ML estimates (not calculations):

We ran ML-r2SCAN+rVV10 on KHg2(SeO3)Cl3 (space group No. 6) and found that its hole eff. mass is 3.20 m₀.
When Ca3Ir (space group No. 185) is calculated with ML-PBEsol with spin–orbit coupling, the electrical resistivity at 300 K is 29.5 uOhm cm.
When CsRb2Mg9Fe5Pt3Au6 (space group No. 8) is calculated with ML-r2SCAN, the formation enthalpy is -0.33 eV per atom.
We ran ML-r2SCAN on SiO2/HfO2 (amorphous, oxide dipole layer with Pb/V = 75/25) (remark: a learned potential made the glass; this method failed a lab check; the HfO2 is largely crystalline) and found that its ΔVth is -0.756 V.
We ran ML-r2SCAN on the (0 0 1) facet of In8Sn8SbTe32Au7 (space group No. 22) (from the bulk band edges) and found that its ionization potential is 5.17 eV.
We ran an ML model of the study of a defect (r2SCAN, against HSE06's band edges) on interstitial N in CaWO4 (space group I41/a) (remark: further charges may be stable) and found that its mid-gap defect formation energy in the most favourable chemical-potential limit is 4.90 eV.
When Cd3Ti2O7 (space group No. 36) is calculated with ML-r2SCAN, the ε∞ is 5.94.
When CuGa2Cl8 (space group P21/c) is calculated with ML-r2SCAN+U+rVV10 and HSE06, the static εr is 4.93.